- amorphous Sr51Si49 oxynitride with 27% N: ML-r²SCAN with HSE06's shift (remark: a learned potential made the glass; this method failed a lab check) n at 633 nm 1.779
- AlRa$_7$SeS$_7$ (P1): ML-r²SCAN + SOC linear spin-splitting coefficient for holes 0.1122 eV Å
- MgHf$_2$Sr$_3$N$_6$ (C2/m): ML-r2SCAN meta-GGA T$_{vis}$ of a 10 nm film 77.7 %
- Dy2MgSe4 (Fd-3m): ML-r2SCAN meta-GGA largest phonon frequency in the Brillouin zone 282 cm⁻¹